Surrogate-model predictions for materials that may not exist:

[ML-r2SCAN+rVV10 shifted to the HSE06 gap] SbS2 (space group C2/m, No. 12): threshold energy for direct absorption of 1 per micrometer = 1.84 eV
[ML-DFT-r2SCAN] Mg2CuZn3 (space group P63/mmc): cell volume per atom = 15.2 Å³/atom
[ML-DFT-r2SCAN] Hf3C5 (space group Cmcm, No. 63): cell volume per atom = 11.3 Å³/atom
[ML-r2SCAN shifted to the HSE06 gap with spin–orbit coupling] BiBa2SbO6 (space group R-3, No. 148): threshold energy for direct absorption of 10 per micrometer = 3.53 eV
[ML-DFT-HSE06] Ni5ZrO10B2 (space group Pmc21, No. 26): energy of the lowest non-ferromagnetic order relative to the ferromagnetic state = -26 meV per magnetic atom
[ML-DFT-r2SCAN] InGa2AlS6 (space group C2/c), at 300 K: phonon thermal conductivity = 2.55 W m⁻¹ K⁻¹
[ML-DFT-r2SCAN] Cs2SiSF14 (space group P-1, No. 2): sub-gap reflectivity R = 0.0270
[ML-r2SCAN with spin–orbit coupling] Sc3BiTe4IBr3 (space group P-1): α (VB spin splitting) = 0.0000 eV Å